Learned estimates of DFT results for possibly hypothetical materials (not first-principles results).

TiGeO$_{4}$(010) slab (space group Cmc2$_{1}$); ML-r2SCAN+D4; surface energy: 0.6 J/m2
TiRu/InGaP$_{2}$(001) metal-semiconductor junction; ML-DFT (r2SCAN); interface energy: 0.6 J/m²
iron(100)/monolayer lead iodide junction; ML-r2SCAN+rVV10 with HSE06 band edges (remark: this method failed a lab check); electron barrier: 0.4 eV
I-42d CaGeN2(001) on F-43m GaAs(100); ML-r2SCAN+rVV10 with HSE06 band edges; valence offset (film less substrate): -1.5 eV
Ga$_{2}$SbP (space group I$\bar{4}$2d); ML-r2SCAN+rVV10 (remark: without LO-TO splitting); highest zone-center phonon frequency: 352 cm-1
Ir$_{5}$SbP (space group Pnma); ML-DFT (r2SCAN); plasma frequency: 2.9 eV
amorphous Sb38As22S40; ML-r2SCAN+rVV10 (remark: a learned potential made the glass); density: 4.5 g/cm³
Al14Fe3Co3Ir2 (space group P4mm); ML-DFT (r2SCAN); formation energy: -0.4 eV/atom
Tb7PtI12 (space group R-3), Te on I's site, in the growth that favours it most; ML-r2SCAN+rVV10 with HSE06 band edges (remark: further charges may be stable); formation energy with Fermi level in mid gap: 0.2 eV
rhenium trioxide/aluminum arsenide (001) metal-semiconductor junction; ML-DFT (r2SCAN); interface energy: -3.3 J/m²
InNb(P$_{2}$O$_{7}$)$_{2}$ (space group Pna2$_{1}$), In_Nb + Nb_In antisite pair, charge: 0; ML-DFT (r2SCAN); energy to exchange two nearby atoms: 1.2 eV
TlGa$_{26}$SbAs$_{26}$ (space group F$\bar{4}$3m); ML-DFT (r2SCAN) (remark: without LO-TO splitting); highest zone-center phonon frequency: 266 cm-1
AgGaVO4 (space group Cmcm), Ag on Ga's site; ML-r2SCAN with HSE06 band edges (remark: further charges may be stable); transition level above valence band (0/-1): 1.1 eV
MgPo (space group Fm-3m); ML-DFT (r2SCAN); shear modulus: 27 GPa
ScNbRa$_{6}$ (space group P4/mmm); ML-DFT (r2SCAN); bulk modulus: 13 GPa
Sc$_{4}$SnO (space group C2/c); ML-DFT (r2SCAN); estimated band gap: 0.0 eV
amorphous Al$_{30.7}$Si$_{11.3}$O$_{36.5}$N$_{21.5}$; an ML model of a learned potential; density: 2.9 g/cm³
Pnma ZrGe(001) on R-3m SrZrN2(10-14); ML-r2SCAN+rVV10 with HSE06 band edges (remark: this method failed a lab check); electron barrier: -0.2 eV
In$_{0.4375}$Al$_{0.5625}$As–Si$_{0.6875}$Ge$_{0.3125}$ heterointerface on Si$_{0.25}$Ge$_{0.75}$(001); ML-HSE06+SOC (remark: this method failed a lab check); hole barrier from the first layer into the second: -0.2 eV
Sc$_{2}$O$_{3}$ (space group Ia$\bar{3}$), substitutional vanadium impurity at the scandium site; ML-r2SCAN with HSE06 band edges (remark: further charges may be stable); transition level above valence band (0/-1): 4.5 eV
WNi$_{4}$Pt$_{4}$(001) slab (space group I4/mmm); ML-DFT (r2SCAN); work function: 5.0 eV
KNaCaSiS4 (space group P21); ML-hybrid DFT (HSE06); estimated band gap: 4.2 eV
Ca$_{5}$V$_{3}$B$_{5}$Mo$_{3}$Rh$_{2}$ (space group Cmcm); ML-DFT (r2SCAN); phonon-limited resistivity at 300 K: 66 μΩ cm
NaTa0.75Nb0.25O3/PbZr0.75Ti0.25O3 on AgNbO3(001); an ML model of a dielectric-dependent hybrid+SOC (remark: this method failed a lab check); hole barrier from the first layer into the second: -1.1 eV